Machine-learning estimates, not calculations

compound	functional	work of separation [J/m²]
AlN(101̄0) (P6₃mc)/CdAs₂O₆(101̄2) (P3̄1m) interface	ML-r2SCAN+rVV10	2.07
ErMg(111) (Pm3̄m)/Ti₆O(101̄0) (P3̄1c) interface	ML-r2SCAN+rVV10	3.17